Machine-learning estimates, not calculations

According to estimated r2SCAN, interstitial Zn diffusion in β-Si3N4 (charge state +2) has a migration barrier of 0.05 eV.